Surrogate-model predictions

Formula & Space group & System & Functional & Remark & Result \\
\hline
alpha-quartz SiO2 & P3221, no. 154 & complex of a copper interstitial and a carbon interstitial (Cu_i–C_i) & ML-predicted HSE06 & shallow levels aren't counted & transition level ε(2+/+) measured from the VBM 1.9 eV \\
hexagonal La2O3 & P-3m1, no. 164 & interstitial zirconium diffusion, charge state +2 & surrogate r2SCAN & - & migration barrier 1.77 eV \\